ML estimates (not first-principles results):

## BaSnO<sub>3</sub>/Sr<sub>0.5</sub>Pb<sub>0.5</sub>TiO<sub>3</sub> heterojunction on BiScO<sub>3</sub>(001)
an ML model of a dielectric-dependent hybrid + SOC results
remark: this method failed a lab check
valence band lineup (first layer measured from the second layer): -1.5 eV

## β-AlGaO3/β-Al0.75Ga1.25O3 on β-Al0.5Ga1.5O3(−201)
an ML model of a dielectric-dependent hybrid + SOC results
remark: this method failed a lab check
valence band lineup (first layer measured from the second layer): -0.1 eV

## Ca<sub>0.5</sub>Pb<sub>0.5</sub>HfO<sub>3</sub>/BaZrO<sub>3</sub> heterojunction on KTaO<sub>3</sub>(001)
an ML model of a dielectric-dependent hybrid + SOC results
remark: this method failed a lab check
valence band lineup (first layer measured from the second layer): 1.4 eV

## SrSnO3/BiAl0.25Sc0.75O3 on CaSnO3(001)
an ML model of a dielectric-dependent hybrid + SOC results
remark: this method failed a lab check
valence band lineup (first layer measured from the second layer): -1.6 eV